Recall that the ML-estimated atomic volume Ω of ThP₂O₆ is 13.65 Å^3.